At the ML-r²SCAN level, Co3ScO6 (P31m) shows a static permittivity of 13.3.
According to ML-r²SCAN, Ga2SrO4 (Ama2) has a static permittivity of 11.0.